Estimated by a model fitted to DFT

At the ML-estimated r2SCAN+rVV10 level, a TaAs (001)/LaRh$_{2}$ (100) stack shows a work of separation per unit area of 4.03 J m-2.

According to ML-estimated r2SCAN+rVV10, Be(0001) on Pb-ended PbTiO3(100) (tetragonal perovskite structure) (remark: this method failed a lab check: a work of adhesion's change between two substrates) has an interface separation energy of 0.59 J m-2.

At the ML-estimated r2SCAN+rVV10 level, P-3m1 Ni2In3(10-10) on Pnnm RuAs2(010) (remark: this method failed a lab check: work of separation) shows a work of separation per unit area of 2.23 J m-2.

According to ML-estimated r2SCAN+rVV10, P63/mmc Be(10-10) on P63/mmc Ti(0001) has a work of separation per unit area of 4.23 J m-2.

According to ML-estimated r2SCAN+rVV10, an AgBr (100)/CaZn$_{2}$P$_{2}$ (0001) stack has a work of separation per unit area of 0.68 J m-2.

At the ML-estimated r2SCAN+rVV10 level, Pm-3n Nb3Pt(110) on Fm-3m YB12(110) shows a work of separation per unit area of 5.2 J m-2.

At the ML-estimated r2SCAN+rVV10 level, Pm-3m LaPb3(110) on P213 OsSi(110) (remark: this method failed a lab check: work of separation) shows a work of separation per unit area of 2.74 J m-2.

According to ML-estimated r2SCAN+rVV10, a Rh (110)/BaAg$_{5}$ (10-10) stack has a work of separation per unit area of 2.74 J m-2.